According to ML-DFT-r2SCAN, YNi$_{6}$As$_{4}$ (P$\bar{6}$m2, No. 187) has a spin polarization P of the electric current of 15 %. According to ML-r2SCAN+rVV10, Rb$_{2}$Ce$_{2}$PuS$_{6}$ (P$\bar{6}$m2, No. 187) has a spin polarization P of the electric current of 100 %.